Estimates, from a fitted model

For each compound: ML-estimated fundamental gap [eV]; ML-estimated bulk modulus B [GPa]
Sr0.24Ca0.76WO4: 4.68, 82
tetragonal NaIn3Sb2Te2 [P-4m2]: 0.73, 31.8
Y3GaCuSe7: 1.78, 61
Al0.26Ga0.74P: 2.34, 87
NiNa2Cl2O: 2.99, 35.0
ScInS3: 2.11, 46.4
La2Ge2S5: 1.99, 57
cubic NbO2F0.2Cl0.8 [Pm-3m]: 2.99, 42.4
NiCu(OH)4·H2O: 3.14, 49.0
Tl0.8Ag0.2InSe2: 1.45, 30.0
As0.96Si0.04S: 2.27, 11.6
Nd4Si0.15Ge2.85S12: 2.62, 55
ZnHC3N3O3: 4.89, 19.7
In3AlO6: 3.56, 191
TaTlS2O6: 3.95, 31.1
KEuGeO4: 3.31, 73